These calculated values have been blurred a little, so none is exact

Q: What does approximate HSE06 give for La replacing Al paired with Y replacing Al in sapphire (aluminium oxide)?
A: The binding energy (positive if bound) for (La_{Al}–Y_{Al})′ from La_{Al}^{×} + Y_{Al}^{×} + e⁻ is 0.63 eV.

Task: estimate the approximate HSE06 result for Ca replacing Ga paired with P replacing N in alpha-gallium(III) nitride (remark: Ca_Ga–P_N(+5) can rearrange into a lower defect; Ca_Ga–P_N(+5) may not be converged; Ca_Ga–P_N can rearrange into a lower defect).
Answer: binding energy (positive if bound) for Fermi level at the valence band maximum 2.59 eV

Q: What does approximate HSE06 give for In replacing Ga paired with N replacing As in ZB gallium(III) arsenide?
A: The binding energy (positive if bound) for Fermi level in the middle of the gap is 0.21 eV.

Task: estimate the approximate r2SCAN result for Au_{i} migration in orthorhombic disilicon dinitride oxide (q = -1).
Answer: E_m along [0 0 1] 0.41 eV

Task: estimate the approximate HSE06 result for Re replacing W paired with a Se vacancy in 2H-tungsten(IV) selenide.
Answer: E_CBM - E(+1/0) 1.29 eV

Task: estimate the approximate HSE06 result for a substitutional Ge dopant paired with a Ni interstitial in c-elemental silicon (remark: Ge_Si–Ni_i(+1) is lower with its parts further apart; Ge_Si–Ni_i(0) is lower with its parts further apart).
Answer: E(+1/0) - E_VBM 0.37 eV

Task: estimate the approximate HSE06 result for Y replacing Hf paired with Y replacing Hf in ferroelectric orthorhombic hafnium dioxide.
Answer: E(0/−2) - E_VBM 0.55 eV

Q: What does approximate r2SCAN give for H_{i} migration in monoclinic zirconium oxide (q = -1)?
A: The migration barrier in the (1 0 0) plane is 1.13 eV.

Q: What does approximate HSE06 give for N replacing O paired with W replacing Hf in hafnium zirconate (HfZrO4) in Pc (ordered arrangement of the alloy atoms) (remark: a level of N_O–W_Hf may be missing)?
A: The E(0/−1) - E_VBM is 4.02 eV.

Q: What does approximate r2SCAN give for Cr_{i} migration in ordered zinc-blende SiGe (q = +1, unpaired electrons: 5)?
A: The E_mig for 3D diffusion is 0.71 eV.

Task: estimate the approximate HSE06 result for C replacing Si paired with Ge replacing Si in alpha-quartz silicon dioxide in P3221 (remark: the host may rearrange around C_Si–Ge_Si(-2)).
Answer: binding energy (positive if bound) for (C_{Si}–Ge_{Si})′′ from C_{Si}^{×} + Ge_{Si}′ + e⁻ 1.71 eV

Q: What does approximate r2SCAN give for vacancy-mediated Te diffusion on the Si sublattice in 3C-carborundum (q = 0) (remark: r2SCAN's barrier changed by +0.47 eV from the smaller supercell to the larger, so it may not be converged in the cell's size; The program warned of excitonic_instability at the lowest form or on the highest hop, so an electronic state may not be the lowest; At the highest saddle the closed shell isn't the lowest electronic state)?
A: The E_mig for 3D diffusion is 5.3 eV.

Task: estimate the approximate HSE06 result for B replacing Mg paired with Ga replacing Mg in magnesia (MgO) in Fm-3m.
Answer: E(+2/0) - E_VBM 4.91 eV

Task: estimate the approximate HSE06 result for a vacancy of O next to interstitial H in Cu2O in Pn-3m.
Answer: binding energy (positive if bound) for neutral defects 0.32 eV

Q: What does approximate r2SCAN give for Ge migration by the vacancy mechanism in Ti in P63/mmc (hcp, on Ti's site, paired with a vacancy of Ti)?
A: The migration barrier in the (0 0 1) plane is 1.01 eV.

Task: estimate the approximate r2SCAN result for Au_{i} migration in bixbyite indium sesquioxide (q = +3).
Answer: E_mig for 3D diffusion 1.26 eV

Q: What does approximate HSE06 give for Be replacing Ga paired with a H interstitial in monoclinic gallia?
A: The binding energy (positive if bound) for (Be_{Ga}–H_{i})^{×} from Be_{Ga}′ + H_{i}^{•} is 1.03 eV.

Task: estimate the approximate HSE06 result for Ca on Al's site next to a vacancy of Al in wurtzite AlN in P63mc (remark: Ca_Al–v_Al(+1) can rearrange into a lower defect; the host may rearrange around Ca_Al–v_Al(+1); the host may rearrange around Ca_Al–v_Al(0); Ca_Al–v_Al can rearrange into a lower defect).
Answer: E(+1/0) - E_VBM 1.65 eV

Q: What does approximate HSE06 give for S on Ge's site next to interstitial O in diamond-cubic Ge in Fd-3m?
A: The binding energy (positive if bound) for Fermi level at the conduction band minimum is 0.09 eV.

Q: What does approximate HSE06 give for Al vacancy in rhombohedral LaAlO3 in R-3c (remark: the host may rearrange around v_Al(+1))?
A: The E(+1/0) - E_VBM is 0.39 eV.